Estimated by a model fitted to DFT

Compound; Functional; Remark; Separation work [J m-2]
Mo2B (101) grown on Y2O3 (110); ML-estimated r2SCAN+rVV10; this method failed a lab check: work of separation; 2.37
P63/mmc Ti(10-11) on Pm-3m CoAl(100); ML-estimated r2SCAN+rVV10; -; 6.65
LaRu2 (111) grown on RbBr (110); ML-estimated r2SCAN+rVV10; this method failed a lab check: work of separation; 0.55
Dy (0001) grown on YNiSb (110); ML-estimated r2SCAN+rVV10; this method failed a lab check: work of separation; 2.29
AlTi4N3 (0001) grown on Ni3S2 (01-12); ML-estimated r2SCAN+rVV10; -; 4.09
NiS (11-20) grown on ZnCr2O4 (100); ML-estimated r2SCAN+rVV10; this method failed a lab check: work of separation; 1.31
CaHI (001) grown on SiC (100) [F-43m]; ML-estimated r2SCAN+rVV10; -; 0.32
I4/mmm MoSi2(001) on P6/mmm YCu5(11-21); ML-estimated r2SCAN+rVV10; -; 3.67